Estimates from a network trained on simulations for real and hypothetical materials

ML-HSE06 run on AcPd2MnO4 (P2/m) finished: estimated band gap Eg = 0.0 eV
ML-r2SCAN with hybrid band edges run on amorphous P0.9Y0.1O2.4 on monolayer MoS2 (remark: a learned potential made the glass; this method failed a lab check) finished: conduction band offset (CBO, barrier for electrons) = 3.0 eV